# Approximate values from a learned model for real and hypothetical materials (not simulated directly)

| Crystal | Space group | Method | Strongest infrared line's intensity [km/mol] |
|---|---|---|---|
| Cu2ZnSiTe2S2 | Fmm2 | ML-DFT (r2SCAN) | 573 |
| CdGeSbP | I2_12_12_1 | ML-DFT (r2SCAN) | 190 |
| Al2MoF9 | P-3m1 | ML-r²SCAN+U and HSE06 | 2090 |
| Tb(HSnO2)3 | Cm | ML-DFT (r2SCAN) | 2321 |